Estimates from a network trained on simulations (not simulated directly)

When the Li–Mn antisite pair in LiMn2O3 (space group P-1) (charge: 0) is calculated with ML-r²SCAN+U, the close anti-site pair energy is 0.39 eV.

When Sb and Se on each other's sites in Sb2Se3 (space group Pnma) (charge: 0) is calculated with ML-r²SCAN+rVV10, the close anti-site pair energy is 2.00 eV.

We ran ML-r2SCAN on Pt and Cu on each other's sites in Zn6FeCu2Pt25 (space group P4/mmm) (charge: 0) and found that its close anti-site pair energy is 0.07 eV.

When Ge and Rh on each other's sites in CaRh2Ge2N (space group I4/mmm) (charge: 0) is calculated with ML-r2SCAN, the close anti-site pair energy is 2.58 eV.

We ran ML-r2SCAN on the Ca–In antisite pair in CaIn (space group Cmcm) (charge: 0) and found that its close anti-site pair energy is 1.72 eV.

We ran ML-r2SCAN on the Ag–Mg antisite pair in AgMg2GaSe4 (space group I-42m) (charge: 0) and found that its close anti-site pair energy is 0.43 eV.

When the Al–Ga antisite pair in LaAl2Ga5Ir2 (space group C2221) (charge: 0) is calculated with ML-r2SCAN, the close anti-site pair energy is 0.10 eV.

When Te and Sn on each other's sites in SnTeO4 (space group Cmcm) (charge: 0) is calculated with ML-r2SCAN, the close anti-site pair energy is 1.62 eV.

We ran ML-r²SCAN+rVV10 on the Bi–In antisite pair in Ra2BiInS5 (space group Cmc21) (charge: 0) and found that its close anti-site pair energy is 0.72 eV.

When the Pt–Zn antisite pair in Hf2Zr4NbZn8Si8Pt6 (space group P-4m2) (charge: 0) is calculated with ML-r2SCAN, the close anti-site pair energy is 0.48 eV.

When Ga and Ni on each other's sites in Ca3Ni4Ga4 (space group I-43m) (charge: 0) is calculated with ML-r2SCAN, the close anti-site pair energy is 1.19 eV.

When the Ba–Y antisite pair in BaY2Mg3 (space group P4/mmm) (charge: 0) is calculated with ML-r2SCAN, the close anti-site pair energy is 0.78 eV.

We ran ML-r²SCAN+rVV10 on the I–O antisite pair in Pb4(GeO3)I6·H2O (space group P21/m) (charge: 0) and found that its close anti-site pair energy is 3.53 eV.

We ran ML-r2SCAN on the Cu–C antisite pair in C5H11CuN3O3 (space group P-31m) (charge: 0) and found that its close anti-site pair energy is 2.63 eV.

When the Ge–Si antisite pair in GeSi (space group F-43m) (charge: 0) is calculated with ML-r2SCAN, the close anti-site pair energy is -0.01 eV.

We ran ML-r2SCAN on the Zr–Cu antisite pair in YZr2Cu (space group R3m) (charge: 0) and found that its close anti-site pair energy is 1.38 eV.

We ran ML-r2SCAN on Ba and Sn on each other's sites in Ba2SnTe4 (space group I4/mmm) (charge: 0) and found that its close anti-site pair energy is 1.84 eV.

When the Cr–Y antisite pair in YCr2O4 (space group C2/c) (charge: 0) is calculated with ML-r2SCAN, the close anti-site pair energy is 3.53 eV.

We ran ML-r2SCAN on B and Fe on each other's sites in FeCo3B3 (space group Pnma) (charge: 0) and found that its close anti-site pair energy is 2.72 eV.

When Ge and Zr on each other's sites in Zr4NiGe (space group I422) (charge: 0) is calculated with ML-r2SCAN, the close anti-site pair energy is 2.04 eV.

When the Si–Be antisite pair in BeSiO3 (space group C2/c) (charge: 0) is calculated with ML-r2SCAN, the close anti-site pair energy is 2.46 eV.

When the Fe–Fr antisite pair in FrCs3FeCo3S8 (space group P21/m) (charge: 0) is calculated with ML-r²SCAN+U, the close anti-site pair energy is 3.43 eV.

When the Pt–Zn antisite pair in Zn2Cu3Pt3 (space group P3) (charge: 0) is calculated with ML-r2SCAN, the close anti-site pair energy is 0.52 eV.

When the Mn–Ni antisite pair in MnNi2Pt (space group I-4m2) (charge: 0) is calculated with ML-r2SCAN, the close anti-site pair energy is 0.29 eV.